Estimated by a model fitted to DFT

3C-SiC, F interstitial, q = +1 | ML-r2SCAN | migration barrier: 2.6 eV
rutile GeO2, Ga on Ge's site next to interstitial Co | estimated HSE06 | binding energy associated with Ga_Ge(-1) + Co_i(+1) → Ga_Ge–Co_i(0): 0.6 eV